{"compound": "indium lanthanum iron oxide InLaFeO₄", "space_group": "#107", "method": "ML-r2SCAN+U", "bulk modulus [GPa]": 153}
{"compound": "zirconium titanium oxide Zr₂TiO₆", "space_group": "#19", "method": "ML-r2SCAN", "bulk modulus [GPa]": 198}
{"compound": "intermetallic Ce₃Zr₃Ga₂", "space_group": "#123", "method": "ML-r2SCAN", "bulk modulus [GPa]": 61}
{"compound": "calcium silver rhodium fluoride CaAgRhF₆", "space_group": "#149", "method": "ML-r2SCAN", "bulk modulus [GPa]": 48}
{"compound": "AlP2O6NH3F", "space_group": "P3", "method": "ML-r2SCAN", "bulk modulus [GPa]": 42}
{"compound": "intermetallic Y₂W", "space_group": "#227", "method": "ML-r2SCAN", "bulk modulus [GPa]": 77}
{"compound": "intermetallic Zr₄Ga₁₀Cu₆Au₁₃", "space_group": "#47", "method": "ML-r2SCAN", "bulk modulus [GPa]": 134}
{"compound": "PrCo4B4", "space_group": "P42/nmc", "method": "ML-r2SCAN", "bulk modulus [GPa]": 216}
{"compound": "Ti₂Nb₅In₂GeC₄", "space_group": "#160", "method": "ML-r2SCAN", "bulk modulus [GPa]": 172}
{"compound": "bismuth sulfide BiS₅", "space_group": "#63", "method": "ML-r2SCAN+rVV10", "bulk modulus [GPa]": 21}
{"compound": "intermetallic Sc₃Mn", "space_group": "#63", "method": "ML-r2SCAN", "bulk modulus [GPa]": 53}
{"compound": "Sr9Ca3Ni4O16", "space_group": "Cmcm", "method": "ML-r2SCAN+U", "bulk modulus [GPa]": 105}
{"compound": "C₁₄H₁₆O", "space_group": "#2", "method": "ML-r2SCAN+rVV10", "bulk modulus [GPa]": 11}
{"compound": "titanium niobium germanide Ti₂Nb₁₁Ge₈", "space_group": "#225", "method": "ML-r2SCAN", "bulk modulus [GPa]": 175}
{"compound": "potassium manganese oxide K₃Mn₂O₄", "space_group": "#11", "method": "ML-r2SCAN+U", "bulk modulus [GPa]": 51}
{"compound": "C₁₄H₁₄Cl₂NiSe₅S₂", "space_group": "#2", "method": "ML-r2SCAN+rVV10", "bulk modulus [GPa]": 12}
{"compound": "V2WTl", "space_group": "R-3m", "method": "ML-r2SCAN", "bulk modulus [GPa]": 125}
{"compound": "ordered Hf₀.₅Zr₀.₅Si", "space_group": "#102", "method": "ML-r2SCAN", "bulk modulus [GPa]": 148}
{"compound": "intermetallic LaPdCuZn", "space_group": "#15", "method": "ML-r2SCAN", "bulk modulus [GPa]": 81}
{"compound": "intermetallic La₂₁Mg₃ZnCu₇", "space_group": "#139", "method": "ML-r2SCAN", "bulk modulus [GPa]": 34}
{"compound": "chromium hafnium selenide CrHfSe", "space_group": "#129", "method": "ML-r2SCAN", "bulk modulus [GPa]": 54}
{"compound": "praseodymium rhenium oxide Pr₃Re₂O₉", "space_group": "#2", "method": "ML-r2SCAN+U", "bulk modulus [GPa]": 142}
{"compound": "BaCaGeSb₂", "space_group": "#36", "method": "ML-r2SCAN+rVV10", "bulk modulus [GPa]": 33}
{"compound": "Lu4CaGaAg5", "space_group": "P-6m2", "method": "ML-r2SCAN", "bulk modulus [GPa]": 68}
{"compound": "yttrium scandium copper telluride Y₃Sc₃CuTe₂", "space_group": "#189", "method": "ML-r2SCAN", "bulk modulus [GPa]": 68}
{"compound": "CaRhGe3", "space_group": "I4mm", "method": "ML-r2SCAN", "bulk modulus [GPa]": 93}
{"compound": "intermetallic Ca₃Ti₂Al₃Pt₄", "space_group": "#79", "method": "ML-r2SCAN", "bulk modulus [GPa]": 94}
{"compound": "Pd8SiTe2", "space_group": "C2/m", "method": "ML-r2SCAN", "bulk modulus [GPa]": 127}
{"compound": "bismuth magnesium vanadium oxide Bi₄Mg₃V₂O₁₄", "space_group": "#2", "method": "ML-r2SCAN", "bulk modulus [GPa]": 60}
{"compound": "Ca3IrGa3O2", "space_group": "P-62m", "method": "ML-r2SCAN", "bulk modulus [GPa]": 88}
{"compound": "intermetallic MgNiRuSn", "space_group": "#216", "method": "ML-r2SCAN", "bulk modulus [GPa]": 151}
{"compound": "intermetallic Ba₄NbAu₃", "space_group": "#25", "method": "ML-r2SCAN", "bulk modulus [GPa]": 28}